Predictions of a model fitted to DFT for possibly hypothetical materials (not calculations):

## 6H-SiC(0001) covered by NiSi₂
ML-r²SCAN with HSE06 band edges results
remark: this method failed a lab check
electron barrier: 0.82 eV